Estimates, from a fitted model

For each compound: ML-estimated band gap [eV]; ML-estimated volume per atom V₀ [Å³ per atom]; ML-estimated dielectric constant; ML-estimated room-temperature thermal conductivity [W/(m K)]
CeClSe is 2.10, 26, 13, 1.4
GaSb0.66P0.34 is 1.09, 25, 15, 9
AlLiRh4Se8 is 0.84, 19.9, 14, 2.1
Rb2Te2Zn is 3.08, 39, 7.8, 0.9
Cd3Bi2(SCl4)2 (C2/m) is 3.11, 25, 20, 0.55
Ca3Bi1.75Sb0.25S6 is 1.57, 24, 32, 0.9
NaSc0.95Al0.05Te2 is 1.38, 28, 17, 1.4
CoO6ScSm2 is 2.22, 11.8, 20, 2.4
Hg3Se0.08S1.92I2 is 2.19, 31, 15, 0.32
Ce3Si2Se8I (C2/c) is 2.08, 27, 13, 0.76
Ca2NiIrO6 is 0.49, 11.2, 18, 3.3
AsPdSe3 is 1.40, 24, 13, 2.8
Li4.6Fe0.4TeO6 is 3.04, 9.2, 11, 2.9
BaS6Sc3Tl is 1.90, 23, 20, 1.2
Ti0.15Al2Ge0.85O5 is 5.30, 10.4, 9, 6.7
F0.6O0.4 (Cmce) is 4.56, 14.3, 3.3, 1.8
BaTiMn3Te6 is 0.36, 28, 25, 0.69
F2Mg0.7Ni0.3 is 6.41, 10.9, 5.2, 6.9
AlLiS2 is 4.84, 19.7, 6.7, 10
GaNaS2 is 3.55, 22, 9, 3.5
Mg0.87Ni0.13O is 4.75, 9.3, 9, 13
Y2S0.96Te0.04O2 is 4.39, 16.5, 13, 7.5
V3.96Tb0.04Li2O11 is 2.06, 12.0, 12, 2.7
AgCrIn2Se2Te3 is 0.51, 28, 15, 0.66